# Predictions of a model fitted to DFT for known or invented materials (not calculations)

[ML-r²SCAN+rVV10] triclinic Ca6NCl10 in P-1, triclinic, (001) facet, from the bulk band edges: valence band maximum below the vacuum level = 5.48 eV
[ML-HSE06] stannite Cu2HgSnS4, (001) facet, from the bulk band edges: valence band maximum below the vacuum level = 5.43 eV
[ML-r2SCAN] Ba3AlO4F in Pnma, (201) surface, from the bulk band edges: valence band maximum below the vacuum level = 4.12 eV
[ML-HSE06] trigonal Ca4Ta2O9 in P-3c1, trigonal, (10-12) facet, from the bulk band edges: valence band maximum below the vacuum level = 7.08 eV